amorphous Si72B10La10Y8 oxide
functional: ML-r2SCAN+rVV10
remark: a learned potential made the glass
dens.: 2.94 g/cm³